{"formula": "SrSb2O6(10-12) with a Ca2Sn(101) overlayer", "xc": "ML-r2SCAN+rVV10", "interface dipole [eV]": -1.0}